Machine-learning estimates for possibly hypothetical materials

Tb3Ni6Al2 (P-1, No. 2) / ML-r2SCAN meta-GGA (remark: 4f levels left out) / predicted Eg (with SOC) 0.00 eV
Ag2Pt4Au (C2/m, No. 12) / ML-r2SCAN meta-GGA / binding energy per atom relative to free atoms (SOC included) 4.26 eV per atom